{"formula": "Sr5Y5SiGeS8", "sg": "P-4m2", "xc": "ML-r²SCAN", "electron-phonon resistivity at 300 K [μΩ-cm]": 32.3}